The following values are all machine-learning estimates of the named functional's results, rather than calculations or measurements. Some random noise has been added.

Result for the first-neighbour pair formed by a substitutional Cd atom and an extra Li atom between lattice sites in Si (Fd-3m) (remark: all defects neutral), ML-estimated HSE06 level, defect-defect binding energy: about 1.8 eV.
Note that the ML-estimated HSE06 overall cluster binding energy (all species neutral, positive when more stable than the fully separated parts) for the vacancy-dopant cluster AlNV in Ge is 2.19 eV.
With the ML-estimated HSE06 functional, the incremental binding energy (separate cluster and interstitial minus the combined complex, all neutral) for Si (Fd-3m) containing one Li atom in an interstitial position attached to a vacancy whose nearest neighbours include four N works out to about 1.4 eV.
The vacancy-dopant cluster binding energy (amount by which the neutral cluster lies below all its isolated neutral parts) that ML-estimated HSE06 assigns to a vacant site bordered by two S and two In in substitutional positions in germanium is 6.2 eV.
The binding energy (drop in energy from two distant neutral defects to one neutral pair) that ML-estimated HSE06 assigns to the Fe interstitial as a nearest neighbour of a substitutional H atom in germanium is 3.0 eV.
This section concerns one Na atom in an interstitial position as a nearest neighbour of Ag at an interstitial site in Ge, whose pair stabilization energy (energy saved by combining two neutral defects into a neutral complex) in ML-estimated HSE06 is about 0.79 eV.
For the 1NN complex of Cu on the Ge sublattice with a single Cu atom replacing Si in SiGe, the neutral-state binding energy at the ML-estimated HSE06 level of theory is 0.87 eV.
The entry for the nearest-neighbour configuration of the Mo_Ge substitutional defect and C substituting for Ge in germanium (remark: all defects neutral) records the ML-estimated HSE06 binding energy as 1.2 eV.
The ML-estimated HSE06 number for the association energy (energy released on pairing, with all species neutral) of substitutional Au on the Si site next to a substitutional Cl atom in Si (Fd-3m) is about 2.40 eV.
As for interstitial Ni next to the C_Si substitutional defect in SiGe (F-43m), the complex binding energy (sum of the two neutral formation energies minus that of the neutral pair) with ML-estimated HSE06 comes out at 0.3 eV.
